ML estimates for possibly hypothetical materials (not first-principles results):

According to ML-r2SCAN, amorphous Si51Ta25Al24 oxynitride with 19% N (remark: a learned potential made the glass) has an energy of formation per atom of -2.5 eV per atom. According to ML-r2SCAN, a neutral La vacancy in LaCuSeS (P21/c) (La-rich) has a formation energy E_f of 7.3 eV. According to ML-r²SCAN+rVV10, the Sn(100)–ML BiOBr interface has an unrelaxed work of separation W_sep of 0.3 J m⁻². According to ML-r²SCAN+rVV10, a W5Si3-type V5Si3(110)/orthorhombic Zr3AlN(001) stack (remark: this method failed a lab check) has a work of separation per unit area of 3.7 J m⁻². At the ML-HSE06 level, antisite As on the Se sublattice in As1 In1 Se1 Zn1 (No. 42) (remark: further charges may be stable) shows a (+/0) CTL above the VBM of 0.0 eV. At the ML-r2SCAN level, In3 La1 Ti1 (No. 107) shows an estimated electronic band gap of 0.0 eV. According to ML-r2SCAN, S3 Se1 Zn4 (No. 215) has an optical dielectric constant calculated with r2SCAN of 5.6. At the ML-r²SCAN with HSE06 band edges level, N-site O in Mg3 N4 Sr1 Ti1 (No. 88) (remark: further charges may be stable) shows a (0/-) CTL above the VBM of 3.3 eV. According to ML-r2SCAN, the (0001) surface of KCaBiI6 (P-31c) has an ionization potential of 6.7 eV. According to ML-r2SCAN, Hf1 Ti4 Zn5 (No. 123) has a ΔE_f of -0.2 eV per atom. According to ML-r²SCAN+rVV10, amorphous zinc aluminum oxide (Al/(Zn+Al) = 0.31) (remark: a learned potential made the glass) has a ΔE_form of -2.1 eV per atom. According to ML-r2SCAN, a neutral Ni vacancy in Ba7Ni12B12 (R-3m) (Ni-rich) has a formation energy E_f of 1.6 eV. According to ML-r²SCAN+rVV10, a neutral vacant Ge site in Ge1 Se3 Te3 Y8 (No. 166) (Ge-rich limit) has a formation energy E_f of 3.6 eV. According to ML-r²SCAN+U, O6 Sc2 Ti1 Zn1 (No. 1) (remark: without LO-TO splitting) has a highest Γ-point phonon frequency of 704 cm-1. At the ML-HSE06 level, Zn-site Sr in O4 Si1 Zn2 (No. 122) (remark: further charges may be stable) shows a (+/0) CTL above the VBM of 0.7 eV. At the ML-r²SCAN+D3 level, a-Se-Ge-As-Te-Ga (23 at.% Ge, 16 at.% As, 11 at.% Te and 8 at.% Ga, balance Se) (remark: a learned potential made the glass) shows an estimated E_g excluding tail states of 1.4 eV. According to ML-r²SCAN with HSE06 band edges, antisite O on the Sb sublattice in Nd3 O3 Sb1 (No. 12) (remark: further charges may be stable; 4f levels left out) has a (+/0) CTL above the VBM of 0.3 eV. According to ML-r²SCAN+rVV10, amorphous Y36La31Co20Mg13 oxide (remark: a learned potential made the glass) has a volumetric mass density of 5.5 g/cm³. At the ML-r²SCAN+rVV10 level, K4Cu2H10C11S2Cl8 (P-1) shows an estimated electronic band gap of 1.4 eV. According to ML-HSE06, K2CoF4 (C2/m) has an electronic dielectric constant of 2.1. According to ML-r²SCAN+rVV10 with HSE06 band edges, I4/mmm Rb2HgO2(001) on R3m BaTiO3(11-20) has a hole barrier from Rb2HgO2 into BaTiO3 of 1.8 eV. At the ML-r2SCAN level, the (1 1 1) surface of O2 Si1 (No. 205) shows an ionization potential of 8.1 eV. According to ML-HSE06, S-site Cl in Ge1 S2 (No. 137) (remark: further charges may be stable) has a (+/0) CTL above the VBM of 1.4 eV. According to ML-r²SCAN+rVV10 with HSE06 band edges, cubic Ir(110) on a rhombohedral Ga2O3(10-11) substrate (remark: this method failed a lab check) has a Φ_Bn of 1.3 eV. According to an ML model of a dielectric-dependent hybrid + spin-orbit coupling, β-Al0.25In0.5Ga1.25O3/β-Al1.5Ga0.5O3 on β-Ga2O3(010) (remark: this method failed a lab check) has an electron barrier from β-Al0.25In0.5Ga1.25O3 into β-Al1.5Ga0.5O3 of 1.8 eV. At the ML-HSE06 + spin-orbit coupling level, In0.25Ga0.75As/In0.125Al0.0625Ga0.8125As on GaAs(001) (remark: this method failed a lab check) shows an electron barrier from In0.25Ga0.75As into In0.125Al0.0625Ga0.8125As of 0.2 eV. At the ML-r2SCAN level, the interchange of one S atom and one Ca atom in C4 Ca6 S2 Zn1 (No. 12) (charge: 0) shows a close anti-site pair energy of 6.2 eV. According to ML-r²SCAN+rVV10, Br7 Cl4 F1 Y4 (No. 2) has a shear elastic modulus of 8 GPa. At the ML-HSE06 + spin-orbit coupling level, Mg0.25Zn0.75O/ZnO on Mg0.1875Zn0.8125O(10−10) (remark: this method failed a lab check) shows a hole barrier from Mg0.25Zn0.75O into ZnO of -0.2 eV. At the ML-r²SCAN+rVV10 level, a β-TeO3(10-11)/rhombohedral As(0001) stack (remark: this method failed a lab check) shows a work of separation per unit area of 1.7 J m⁻². At the ML-r2SCAN level, a-GaYON (23.5 at.% Ga, 17 at.% Y, 56.4 at.% O and 3 at.% N) (remark: a learned potential made the glass) shows an estimated bandgap energy with band tails included of 3.3 eV. According to ML-r2SCAN, Al3 Ba3 Si2 (No. 63) has a plasma energy of 2.1 eV.